Values estimated by a neural network for known or invented materials (not simulated directly).

Bi8P8Se3S21 in I4/mmm, tetragonal | ML-HSE | optical permittivity ε_opt 8.6
NbC(100)–single-layer ZrS2 interface | ML-r2SCAN+rVV10 | unrelaxed work of separation W_sep 1.06 J/m2